Surrogate-model predictions

body-centered cubic Nb (110)/tetragonal AlInP2 (100) [zincblende (110)] interface | estimated r2SCAN+rVV10 (remark: this method failed a lab check: work of separation) | work of separation per unit area: 2.6 J m⁻²
orthorhombic BiNbO4 (010)/orthorhombic BaBr2 (001) interface | estimated r2SCAN+rVV10 | work of separation per unit area: 0.3 J m⁻²